| Compound | Symmetry | Functional | Re(ε) at 633 nm |
|---|---|---|---|
| BTa2N4 | Cmcm, no. 63 | ML-r²SCAN | 8.1 |